{"compound": "Mg6Sc4SN2", "space_group": "Imm2", "method": "ML-PBEsol+SOC", "phonon-limited resistivity at 300 K [μΩ cm]": 21.9}